Estimates, from a fitted model

For each compound: ML-estimated thermal conductivity [W m⁻¹ K⁻¹]; ML-estimated formation enthalpy [eV atom⁻¹]; ML-estimated Debye temperature [kelvins]
AsSiTe3 0.95 -0.11 190
As4KP3Zn 1.63 -0.22 240
GaSn4S8 1.02 -0.55 230
cubic AlAs0.4Sb0.6 (F-43m) 24.6 -0.38 330
SSe2Zn3 7.3 -0.93 290
As3TbZn3 2.52 -0.65 290
Li2O6SeTi 2.82 -2.07 570
Ag0.9K0.1InO2 4.43 -1.29 290
CoO0.8Si0.2 5.8 -1.30 440
HfTi2Se6 2.76 -1.28 220
Ga5Lu3O12 7.4 -2.91 510
Bi2Eu2Yb 1.53 -1.11 160
BaRbTe 1.01 -1.31 140
Bi2S5Te 0.85 -0.23 180
LuNa2O11PW2 1.83 -2.64 350
CuGa1.98Cr0.02O4 5.8 -1.86 520
Ba3Ge2P4 1.63 -0.92 270
ErInSb2 14.3 -0.61 210
AlGaSb2 17.8 -0.25 280
AgCo2Mn2PrSn3 4.49 -0.28 260
CrSnTe3 1.20 -0.31 180
S7Sm2Zr2 1.06 -2.08 310
AsNbZn 5.2 -0.53 330
cubic Ag0.2Na0.8Br (Fm-3m) 0.78 -1.57 190
Ag5KTe3 0.210 -0.33 140
Rb2CuCr2O8·2H2O 1.34 -1.51 270
Cu2Ge 58 -0.03 320
Cs2MgSb4Se4Te4 0.425 -0.57 150
orthorhombic AgCuO (Cmc21) 2.21 -0.39 170
K3Er(PO4)2 (P-3m1) 1.76 -2.94 400
GdTe2Tl 0.86 -1.16 150